# Learned estimates of DFT results for materials that may not exist (not first-principles results)

ML-r²SCAN run on tetragonal Cr2CoPt (P4/mmm) finished: cohesive energy Ec including the spin-orbit interaction = 4.32 eV per atom
ML-r²SCAN run on tetragonal La5Ga4Fe2Bi18Au3 (P4/mmm) finished: cohesive energy Ec including the spin-orbit interaction = 2.99 eV per atom
ML-r2SCAN+rVV10 run on Sr4Ga2Bi5 (P2/m) finished: cohesive energy Ec including the spin-orbit interaction = 2.89 eV per atom
ML-r²SCAN run on tetragonal Au5ZnSb (P4/mmm) finished: cohesive energy Ec including the spin-orbit interaction = 3.13 eV per atom